{"formula": "IrRhAs (102)", "sg": "No. 129", "xc": "ML-r2SCAN", "work function [eV]": 4.88}
{"formula": "a-SiO2/(Ga,Pm)Ox/a-HfO2 (Ga:Pm = 75:25 in the interlayer)", "xc": "ML-r2SCAN", "remark": "a learned potential made the glass; this method failed a lab check; the HfO2 is largely crystalline", "threshold shift [V]": -0.101}
{"formula": "C14H14CdN2O5", "sg": "No. 2", "xc": "ML-r2SCAN+rVV10", "hole mass [m_e]": 10.0}
{"formula": "strontium carbodiimide (SrCN2)", "sg": "No. 166", "case": "Fe_Sr defect, in the growth environment that most promotes this defect", "xc": "ML-r2SCAN with HSE06 band edges", "remark": "further charges may be stable", "formation energy with Fermi level in mid gap [eV]": 3.35}
{"formula": "orthorhombic MoP2(010)/cubic TaC(100)", "xc": "ML-r2SCAN+rVV10", "remark": "this method failed a lab check", "work of separation [J/m²]": 1.32}
{"formula": "In2SbO2", "sg": "No. 139", "xc": "ML-PBEsol", "phonon-limited resistivity at 300 K [μΩ cm]": 20.1}
{"formula": "Ca3ScO3As", "sg": "No. 188", "xc": "ML-r2SCAN", "static permittivity": 19.0}
{"formula": "La in hcp Co at 600 K", "xc": "ML-r2SCAN", "free energy of segregation to grain boundaries [eV]": -1.81}
{"formula": "Cd8Mg8O15S", "sg": "No. 1", "xc": "ML-r2SCAN", "hole mass [m_e]": 2.81}
{"formula": "cubic AuZn(110)/cubic NbC(100)", "xc": "ML-r2SCAN+rVV10", "remark": "this method failed a lab check", "work of separation [J/m²]": 1.71}
{"formula": "amorphous Al47Sc33La20 oxide", "xc": "ML-r2SCAN", "remark": "a learned potential made the glass", "static dielectric constant": 15.7}
{"formula": "zirconium (Zr)", "sg": "No. 194", "case": "gallium dissolved at low concentration", "xc": "ML-r2SCAN", "heat of solution from its element [eV]": -0.88}
{"formula": "K2NiF4-type Ba2ZrS4(001) covered by tetragonal TaO2(100)", "xc": "ML-r2SCAN+rVV10 with HSE06 band edges", "remark": "this method failed a lab check", "electron barrier [eV]": -0.77}
{"formula": "CuPd(110)–V-terminated VB2(0001) interface", "xc": "ML-r2SCAN+rVV10", "remark": "this method failed a lab check", "work of separation [J/m²]": 4.78}
{"formula": "ruthenium(IV) sulfide (RuS2)", "sg": "No. 205", "case": "Te_S defect", "xc": "ML-HSE06", "remark": "further charges may be stable", "transition level above valence band (+1/0) [eV]": 0.13}
{"formula": "Sc2Cr3Pt7Se6S4", "sg": "P31m", "case": "(11-22) surface", "xc": "ML-r2SCAN+rVV10", "work function [eV]": 5.05}